# A fitted model's guesses (not first-principles results)

Within ML-BEEF-vdW, on RPBE's structures, a (010)-oriented surface of orthorhombic Pd3GaSn2 [#63] is found to have an adsorption energy of S by BEEF-vdW of -0.38 eV.
Within ML-r2SCAN with HSE06's shift, amorphous Zn48Ni37Si15 oxide (remark: a learned potential made the glass; this method failed a lab check) is found to have an estimated Tauc gap of 3.25 eV.
Within ML-r2SCAN+rVV10 with HSE06 band edges, Ga_Mg in monoclinic Mg2Sn2As3P [#5] (remark: further charges may be stable) is found to have a transition level above valence band (+1/0) of 1.47 eV.
A neutral Pd vacancy in HfZrOsPdSb2 [Pmm2] (Pd-rich) was studied in ML-r2SCAN+rVV10, where its defect formation energy equals 2.41 eV.
A (001)-oriented surface of wurtz-kesterite Ag2FeSiS4 (from the bulk band edges) was studied in ML-HSE06 hybrid DFT, where its ionization potential equals 6.58 eV.
Within ML-r2SCAN+rVV10 with HSE06 band edges, rhombohedral Sb2Te3 (0001) grown on cubic K2Se (111) is found to have a valence offset (film less substrate) of 0.03 eV.
hexagonal Y3Hf2Ti4Ir9 [#189] was studied in ML-r2SCAN meta-GGA, where its estimated band gap equals 0.00 eV.
Within ML-r2SCAN meta-GGA, trigonal MgTi2CN2 [#164] is found to have a bulk modulus of 231 GPa.
Within ML-r2SCAN+rVV10, trigonal InSb3Te4IrRh [#156] is found to have an energy of formation of -0.36 eV per atom.
Within ML-r2SCAN+rVV10, a cubic InSb (110)/hexagonal MoSe2 (0001) stack (remark: this method failed a lab check) is found to have a work of separation of 0.23 J/m².
Within ML-r2SCAN meta-GGA, hexagonal Si11O13 [#185] is found to have a mean electron mass of 1.96 electron masses.
amorphous W0.62Pd0.23Co0.15 was studied in ML-r2SCAN meta-GGA (remark: a learned potential made the glass), where its formation energy equals 0.34 eV/atom.
A (001)-oriented surface of triclinic Cu7Zn4Sn [#2] was studied in ML-r2SCAN meta-GGA, where its work function equals 4.53 eV.
monoclinic Zn2Pt3O8 [#12] was studied in ML-r2SCAN+U and HSE06, where its static permittivity equals 9.7.
monoclinic Ti3CrCu3HO11 [#4] was studied in ML-HSE06 hybrid DFT, where its static permittivity equals 30.8.
Within ML-r2SCAN meta-GGA, monoclinic HfZrH4S2 [#15] is found to have an electronic permittivity of 11.0.
Within ML-GGA-PBEsol, a (110)-oriented surface of triclinic AgBaFeF6 [#1] is found to have an ionization potential of 5.59 eV.
Within ML-r2SCAN+rVV10, Fm-3m ZrB12(111) on P63/m Si3N4(0001) (remark: this method failed a lab check) is found to have a work of separation of 4.15 J/m².
Within ML-HSE06 hybrid DFT, a (105)-oriented surface of tetragonal Ca3Ge2O7 [#139] (from the bulk band edges) is found to have an ionization potential of 7.00 eV.
Within ML-r2SCAN+rVV10, monoclinic C20H12MnN2O4 [#15] is found to have an energy of formation of -0.22 eV per atom.
Within ML-r2SCAN+rVV10, trigonal TlNaNpBr6 [#163] is found to have a mean electron mass of 24.7 electron masses.
a rhombohedral In6WO12 (0001)/hexagonal C (0001) stack was studied in ML-r2SCAN+rVV10 (remark: this method failed a lab check), where its work of separation equals 0.36 J/m².
Within ML-r2SCAN meta-GGA, gallium dissolved at low concentration in cubic manganese metal [#213] is found to have a heat of solution from its element of -0.62 eV.
crystalline TiInN2/a-HfO2, interfacial oxygen 2 nm⁻² was studied in ML-r2SCAN meta-GGA (remark: a learned potential made the glass), where its unrelaxed work of separation equals 3.31 J/m².